Machine-learning estimates, not calculations

[ML-predicted HSE06] monoclinic HfO2, complex of an interstitial F atom and C substituting for Hf at nearest-neighbour separation (remark: shallow levels aren't counted): location of ε(0/-1) above the valence band edge = 1.38 eV
[estimated HSE06] theta-Al2O3, Fe_i defect with a single Sc atom replacing Al as its nearest neighbour: neutral-state association energy = 0.39 eV
[ML-predicted HSE06] 4H-SiC, extra Ni atom between lattice sites adjacent to a single O interstitial (remark: shallow levels aren't counted): transition level below conduction band (+2/+1) = 3.02 eV